Values estimated by a neural network for possibly hypothetical materials:

With ML-r2SCAN, we obtain for rhombohedral Be2 La2 O3 Si3(10-14) in R-3c, #167 an adsorption energy of O by r2SCAN of -1.59 eV.
Calculations on orthorhombic Au1 Ba2 Ge3(131) in Fmmm, #69 with ML-RPBE yield an adsorption energy of C by RPBE of 3.54 eV.
Calculations on orthorhombic In1 Pd1 Rb1(101) in Pnma, #62 with an ML model of the study of adsorption in HSE06 (starting from r²SCAN's structures) yield an adsorption energy of N by HSE06 of 1.23 eV.
With an ML model of the study of adsorption in HSE06 (starting from r²SCAN's structures), we obtain for hexagonal P16 W1 Zr15(10-10) in P-6m2, #187 an adsorption energy of N by HSE06 of -1.36 eV.
Calculations on the (123) surface of Au4GaSn5 in Immm with an ML model of the study of adsorption in HSE06+D4 (starting from r²SCAN's structures) yield an adsorption energy of H by HSE06+D4 of 0.12 eV.
Calculations on hexagonal Mg3 Ti2 Zn1(10-10) in P63/mmc, #194 with ML-RPBE yield an adsorption energy of O by RPBE of -2.69 eV.
Calculations on hexagonal Cu1 La2 Ni3(11-20) in P63mc, #186 with ML-RPBE yield an adsorption energy of N by RPBE of -1.09 eV.
Calculations on monoclinic Mn1 O22 Sc1 Ti10(40-3) in C2/m, #12 with ML-RPBE yield an adsorption energy of H2O by RPBE of -0.70 eV.
Calculations on the (101) surface of Ni2Pt3Al2 in Ibam with ML-RPBE yield an adsorption energy of H by RPBE of -0.41 eV.
Calculations on trigonal Ca10 In4 Mn3 W8(11-20) in P3, #143 with ML-RPBE yield an adsorption energy of H by RPBE of -0.68 eV.
With ML-RPBE, we obtain for the (12-32) surface of Mn3TiS6 in R3 an adsorption energy of CO by RPBE of -0.44 eV.
Calculations on orthorhombic Cu1 Hg2 Se3(010) in Imm2, #44 with ML-r2SCAN yield an adsorption energy of S by r2SCAN of 0.65 eV.
Calculations on the (110) surface of Rh5Ag2Si in I4/mmm with ML-RPBE yield an adsorption energy of Cl by RPBE of -0.92 eV.
With ML-RPBE, we obtain for the (0001) surface of CsSc14Si14Tl35 in P3 an adsorption energy of O by RPBE of 0.46 eV.
Calculations on tetragonal Ca1 Mg1(101) in P4/mmm, #123 with ML-r2SCAN yield an adsorption energy of H by r2SCAN of -0.73 eV.
Calculations on tetragonal Ni9 Sc2 Zn1(103) in P4/mmm, #123 with an ML model of the study of adsorption in HSE06 (starting from r²SCAN's structures) yield an adsorption energy of H by HSE06 of -1.01 eV.